Within ML-r2SCAN, AuLaPtSn2 (P4/nmm) is found to have an E_f of -0.86 eV atom⁻¹.
Within ML-r2SCAN, Sr3Au4Sn7 (C2/m) is found to have an E_f of -0.52 eV atom⁻¹.
F6Hg2Si (P-1) was studied in ML-r2SCAN+rVV10, where its E_f equals -2.52 eV atom⁻¹.
Zr6Pd5Pt (Immm) was studied in ML-r2SCAN, where its E_f equals -0.68 eV atom⁻¹.
CsHf6Se2Te2 (P4mm) was studied in ML-r2SCAN+rVV10, where its E_f equals -0.88 eV atom⁻¹.
Hf6Pt7Sr16 (Fm-3m) was studied in ML-r2SCAN, where its E_f equals -0.47 eV atom⁻¹.
Within ML-r2SCAN, BaGeK2Te4 (I-42m) is found to have an E_f of -1.10 eV atom⁻¹.
Within ML-r2SCAN+rVV10, O4PSb4Se9Si3 (P-1) is found to have an E_f of -0.98 eV atom⁻¹.
Within ML-r2SCAN+U+rVV10, Cu2Te3P2O16 (P3m1) is found to have an E_f of -1.34 eV atom⁻¹.
Within ML-r2SCAN+U, Ca3F12·H2O (Cm) is found to have an E_f of -2.59 eV atom⁻¹.
Os3Zr (C2/m) was studied in ML-r2SCAN, where its E_f equals -0.21 eV atom⁻¹.
H15C17N2O7 (C2) was studied in ML-r2SCAN+rVV10, where its E_f equals -0.28 eV atom⁻¹.
BeHg2Rb4RuSi3 (P-1) was studied in ML-r2SCAN, where its E_f equals -0.14 eV atom⁻¹.
Within ML-r2SCAN, Au4CaPt4 (I4/mmm) is found to have an E_f of -0.29 eV atom⁻¹.
Within ML-r2SCAN, CuPd2 (Pnma) is found to have an E_f of -0.09 eV atom⁻¹.
Within ML-r2SCAN, CaMg2Pd9 (P4/mmm) is found to have an E_f of -0.47 eV atom⁻¹.
Within ML-r2SCAN, BLiMgO7S2 (P1) is found to have an E_f of -2.00 eV atom⁻¹.
CrMnSe6Ti (Fm-3m) was studied in ML-r2SCAN, where its E_f equals -0.82 eV atom⁻¹.
Within ML-HSE06, AgInS4Zn2 (I-4) is found to have an E_f of -0.75 eV atom⁻¹.
Within ML-r2SCAN+U, La2TiO5 (Pnma) is found to have an E_f of -3.72 eV atom⁻¹.
Ca3Lu2O20Ta2Te3 (P2/c) was studied in ML-HSE06, where its E_f equals -2.39 eV atom⁻¹.
Within ML-r2SCAN, Ga2O12Pd2SeTe (P-1) is found to have an E_f of -1.03 eV atom⁻¹.
As2BaBi2Pd3Sr (P-3m1) was studied in ML-r2SCAN+rVV10, where its E_f equals -0.74 eV atom⁻¹.
Ta2Ti8Ge2B5 (Pmmm) was studied in ML-PBEsol, where its E_f equals -0.71 eV atom⁻¹.